Estimates for ideal, clean interfaces

R-3m MoB2(10-14) on I4/mcm Ir3Si(110) by estimated r2SCAN+rVV10 -> work of interfacial separation 4.8 J m⁻²
Fm-3m Ac(100) on P63/mmc Ru(0001) by estimated r2SCAN+rVV10 -> work of interfacial separation 3.13 J m⁻²
Ni₃Ge (111) on MoSi₂ (101) by estimated r2SCAN+rVV10 -> work of interfacial separation 3.87 J m⁻²
CrB (111) on YGa₂ (101̄1) by estimated r2SCAN+rVV10 -> work of interfacial separation 2.76 J m⁻²
BAs (110) on KLaTe₂ (101̄4) by estimated r2SCAN+rVV10 -> work of interfacial separation 0.57 J m⁻²
Zr₂Ni (110) on Co₂Al₉ (001) by estimated r2SCAN+rVV10 -> work of interfacial separation 3.59 J m⁻²
RuAl(110) on LaAlO3(11−20) (rhombohedral perovskite structure) by estimated r2SCAN+rVV10 (remark: this method failed a lab check: a work of adhesion's change between two substrates) -> work of separation (WoS) 1.69 J m⁻²
CoB (210) on Al (100) by estimated r2SCAN+rVV10 -> work of interfacial separation 3.38 J m⁻²
Cu₃Au (110) on HgCdTe₂ (100) [zincblende (110)] by estimated r2SCAN+rVV10 (remark: this method failed a lab check: work of separation) -> work of interfacial separation 1.45 J m⁻²
Hf (101̄1) on Pt₃Si (101̄) by estimated r2SCAN+rVV10 -> work of interfacial separation 4.87 J m⁻²
Dy (0001) on Cu₃Au (111) by estimated r2SCAN+rVV10 -> work of interfacial separation 3.13 J m⁻²
BaSiO₃ (001) on BaWO₄ (101) by estimated r2SCAN+rVV10 -> work of interfacial separation 0.66 J m⁻²